Estimates for ideal, clean interfaces

According to ML-estimated r²SCAN+rVV10, I4/mcm Cr5B3(101) on P63/mmc Hf(10-10) has a work of separation of 5.69 J/m².
At the ML-estimated r²SCAN+rVV10 level, the Pd(111)/Ni3N(0001) interface shows a work of separation of 4.44 J/m².
At the ML-estimated r²SCAN+rVV10 level, the RhSi(110)/Pd(100) interface shows a work of separation of 3.96 J/m².
According to ML-estimated r²SCAN+rVV10, Fm-3m Cu(100) on I41md NbAs(101) has a work of separation of 2.73 J/m².
At the ML-estimated r²SCAN+rVV10 level, the AcCl3(10-10)/PtO2(100) interface shows a work of separation of 1.16 J/m².
According to ML-estimated r²SCAN+rVV10, the CoPt(100)/cubic CdSe(110) interface (remark: this method failed a lab check: work of separation) has a work of separation of 1.48 J/m².
According to ML-estimated r²SCAN+rVV10, the ThN(100)/YGe3(010) interface has a work of separation of 2.4 J/m².
At the ML-estimated r²SCAN+rVV10 level, the GaPO4(10-12)/ErAuSn(110) interface shows a work of separation of 2.15 J/m².
At the ML-estimated r²SCAN+rVV10 level, the corundum-type In2O3(0001)/CoAl(110) interface (remark: this method failed a lab check: a work of adhesion's change between two substrates) shows a work of separation of 1.76 J/m².
According to ML-estimated r²SCAN+rVV10, the Y2BiO2(103)/BaCu4S3(011) interface (remark: this method failed a lab check: work of separation) has a work of separation of 1.28 J/m².
At the ML-estimated r²SCAN+rVV10 level, P3121 IrGe4(10-11) on P63/mmc CuS(0001) shows a work of separation of 1.37 J/m².
At the ML-estimated r²SCAN+rVV10 level, I41md NbAs(001) on P4/nmm BaHBr(001) (remark: this method failed a lab check: work of separation) shows a work of separation of 0.97 J/m².